Surrogate-model predictions for real and hypothetical materials (not simulated directly):

- antifluorite Be2C, aluminum on the beryllium site (AlBe): ML-r²SCAN with HSE06 band edges (remark: further charges may be stable) trap level Et − Ev (1+/0) 1.87 eV
- monoclinic FeVO4 in P21/c: ML-DFT-r2SCAN static dielectric constant κ 16.1
- triclinic C7H8N2O4 in P-1: ML-r²SCAN+rVV10 estimated band gap 2.58 eV
- C13H20O4 in C2, (001) surface: ML-DFT-r2SCAN IP 5.01 eV
- ZrAlYLaOx glass (Zr:Al:Y:La = 55:25:13:7): ML-DFT-r2SCAN (remark: a learned potential made the glass) dielectric constant κ (static) 19.8
- hexagonal LiTi3C2(10-10) surface in P63/mmc: ML-DFT-r2SCAN vacuum work function 3.39 eV
- rhombohedral CuHfTaTe5 in R3m: ML-DFT-PBEsol resistivity ρ at 300 K 98 μΩ cm
- hexagonal OsAu2 in P-6, single Au ↔ Os site swap, charge: 0: ML-DFT-r2SCAN defect formation energy E_form of a closely spaced antisite pair 0.50 eV